Estimated by a model fitted to DFT

Calculations on tetragonal Zr<sub>3</sub>Te(100) on a cubic VN(100) substrate with estimated r²SCAN+rVV10 yield an interfacial work of separation of 2.42 J m-2.
Calculations on cubic DyH<sub>2</sub>(110) on a cubic YNi<sub>2</sub>(100) substrate with estimated r²SCAN+rVV10 yield an interfacial work of separation of 2.06 J m-2.
With estimated r²SCAN+rVV10, we obtain for tetragonal WSi<sub>2</sub>(101) on a cubic PbF<sub>2</sub>(111) substrate (remark: this method failed a lab check: work of separation) an interfacial work of separation of 0.71 J m-2.
Calculations on TaN(11-20) (P-6m2) on a tetragonal Sn(101) substrate with estimated r²SCAN+rVV10 yield an interfacial work of separation of 2.55 J m-2.
With estimated r²SCAN+rVV10, we obtain for hexagonal Zr(10-11) on a hexagonal TiB<sub>2</sub>(10-12) substrate an interfacial work of separation of 5.48 J m-2.
Calculations on cubic Cr(100) on an orthorhombic Ga(111) substrate with estimated r²SCAN+rVV10 yield an interfacial work of separation of 3.12 J m-2.
Calculations on hexagonal Sr(0001) on a trigonal Ac<sub>2</sub>O<sub>3</sub>(0001) substrate with estimated r²SCAN+rVV10 (remark: this method failed a lab check: work of separation) yield an interfacial work of separation of 0.92 J m-2.
Calculations on Hf(0001) on rock salt-structured SrO(110) with estimated r²SCAN+rVV10 (remark: this method failed a lab check: a work of adhesion's change between two substrates) yield an interfacial work of separation of 2.33 J m-2.
Calculations on cubic Cu(100) on a tetragonal ZrO<sub>2</sub>(100) substrate with estimated r²SCAN+rVV10 (remark: this method failed a lab check: work of separation) yield an interfacial work of separation of 1.13 J m-2.
With estimated r²SCAN+rVV10, we obtain for cubic ScB<sub>12</sub>(111) on a hexagonal PbI<sub>2</sub>(0001) [4H polytype] substrate (remark: this method failed a lab check: work of separation) an interfacial work of separation of 0.3 J m-2.
Calculations on cubic Au(100) on a cubic Nb<sub>3</sub>Pt(100) substrate with estimated r²SCAN+rVV10 yield an interfacial work of separation of 3.82 J m-2.
Calculations on cubic CsF(100) on a hexagonal YCuO<sub>2</sub>(11-20) substrate with estimated r²SCAN+rVV10 yield an interfacial work of separation of 0.91 J m-2.
Calculations on rhombohedral LiPb(01-12) on a cubic YPt<sub>2</sub>(110) substrate with estimated r²SCAN+rVV10 yield an interfacial work of separation of 2.02 J m-2.
Calculations on orthorhombic Ba<sub>3</sub>GeO(010) on a tetragonal Cu<sub>2</sub>CdSnS<sub>4</sub>(001) substrate with estimated r²SCAN+rVV10 yield an interfacial work of separation of 1.23 J m-2.
With estimated r²SCAN+rVV10, we obtain for Pnma PdGe(011) on P4/mbm YB4(100) an interfacial work of separation of 2.21 J m-2.
Calculations on hexagonal Os(10-10) on a rhombohedral SrSn<sub>2</sub>As<sub>2</sub>(0001) substrate with estimated r²SCAN+rVV10 yield an interfacial work of separation of 1.98 J m-2.
With estimated r²SCAN+rVV10, we obtain for cubic Sr<sub>3</sub>SnO(100) on a tetragonal Ba<sub>2</sub>ZrS<sub>4</sub>(001) substrate (remark: this method failed a lab check: work of separation) an interfacial work of separation of 1.54 J m-2.
Calculations on Fm-3m Cs2SnCl6(111) on Pmn21 Cu3AsS4(010) with estimated r²SCAN+rVV10 yield an interfacial work of separation of 0.26 J m-2.
Calculations on hexagonal Ta<sub>5</sub>N<sub>6</sub>(0001) on a TaN(10-10) (P-62m) substrate with estimated r²SCAN+rVV10 yield an interfacial work of separation of 3.54 J m-2.
Calculations on rhombohedral Bi(0001) on a tetragonal BaS<sub>3</sub>(101) substrate with estimated r²SCAN+rVV10 (remark: this method failed a lab check: work of separation) yield an interfacial work of separation of 0.33 J m-2.
Calculations on cubic MgAg(100) on a tetragonal ZnF<sub>2</sub>(110) substrate with estimated r²SCAN+rVV10 (remark: this method failed a lab check: work of separation) yield an interfacial work of separation of 1.33 J m-2.
Calculations on tetragonal YSi<sub>2</sub>(101) on a cubic Pt(100) substrate with estimated r²SCAN+rVV10 yield an interfacial work of separation of 4.76 J m-2.
With estimated r²SCAN+rVV10, we obtain for I4/mmm MoSi2(101) on I41/amd YSi2(001) an interfacial work of separation of 2.47 J m-2.
Calculations on P-62m TaN(10-10) on Pm-3m NiAl(110) with estimated r²SCAN+rVV10 yield an interfacial work of separation of 3.21 J m-2.